Surrogate-model predictions for known or invented materials:

crystal	space group	functional	static εr
BaAl2O(BiO3)2	R32	ML-DFT-HSE06	9.9